Values estimated by a neural network for possibly hypothetical materials (not calculations):

PoLaS in P2₁3, cubic | ML-PBEsol + SOC | ρ(300 K): 94 micro-ohm cm
AuY2 in P63/mmc | ML-r²SCAN | ρ(300 K): 123 micro-ohm cm
sodium copper selenide (Na₂CuSe₂) in Cmc2₁, orthorhombic | ML-r²SCAN | ρ(300 K): 68 micro-ohm cm
Si₃Sn₂Sb₄ in Pnma, orthorhombic | ML-r²SCAN | ρ(300 K): 55 micro-ohm cm